Machine-learning estimates, not calculations

Crystal	Functional	Remark	Work of separation [J/m²]
YRh2 (110)/TaN (10-11) (P-62m) interface	estimated r2SCAN+rVV10	-	3.41
Fm-3m NdSe(100) on Pnma YF3(010)	estimated r2SCAN+rVV10	this method failed a lab check: work of separation	0.66
ScB12 (110)/LaNi2 (110) interface	estimated r2SCAN+rVV10	-	4.45
RuAl (110) coating on HfN (110)	estimated r2SCAN+rVV10	this method has passed no lab check, and failed one on pairs that react	3.75
HgIn (10-14)/ThCu2P2 (10-11) interface	estimated r2SCAN+rVV10	this method failed a lab check: work of separation	0.91
Ni3Si (100)/HfN (100) interface	estimated r2SCAN+rVV10	-	3.66
Ga (100)/SrSe (100) interface	estimated r2SCAN+rVV10	this method failed a lab check: work of separation	0.61
AuZn (111)/cubic CdSe (110) interface	estimated r2SCAN+rVV10	this method failed a lab check: work of separation	0.94